formula & space group & system & theory & remark & result \\
\hline
GaP(110) [F$\bar{4}$3m]/CdS(10$\bar{1}$0) [P6$_{3}$mc] & - & - & ML-r²SCAN+rVV10 & this method failed a lab check & work per unit area to separate the interface into two free surfaces 0.62 J m⁻² \\
La3TmTe2 & Cmmm & (110) surface & ML-r2SCAN & - & E$_{surf}$ 0.77 J m⁻² \\
Ca4MnCdGa3Ag & Pmm2, no. 25 & - & ML-r2SCAN & - & Drude plasma frequency 3.02 eV \\
Mo(110)/ML HfSe$_{2}$ & - & - & ML-r²SCAN+rVV10 & - & unrelaxed interfacial cleavage energy 1.57 J m⁻² \\
AgGeSbO5 & C2/c & (111) surface, from the bulk band edges & ML-r2SCAN & - & ionisation energy 6.48 eV \\
In$_{0.625}$Al$_{0.25}$Ga$_{0.125}$As/In$_{0.125}$Al$_{0.625}$Ga$_{0.25}$As, strained to In$_{0.875}$Al$_{0.125}$As (001) & - & - & ML-HSE06 with spin–orbit coupling & this method failed a lab check & E$_{c}$(In$_{0.125}$Al$_{0.625}$Ga$_{0.25}$As) - E$_{c}$(In$_{0.625}$Al$_{0.25}$Ga$_{0.125}$As) 0.52 eV \\
TmTl(110) [Pm$\bar{3}$m]/RuAl(100) [Pm$\bar{3}$m] & - & - & ML-r²SCAN+rVV10 & this method failed a lab check & work per unit area to separate the interface into two free surfaces 4.49 J m⁻² \\
Ta$_{12}$Zn$_{2}$In$_{3}$Mo$_{10}$Pt$_{9}$ & P3m1 & - & ML-r2SCAN & - & shear modulus of elasticity 93 GPa \\